Surrogate-model predictions

compound, system, functional, remark, transition level above valence band (+5/+4) [eV]
m-HfO2, vacancy–nitrogen complex (Vac_O–N_i), ML-predicted HSE, shallow levels aren't counted, 0.64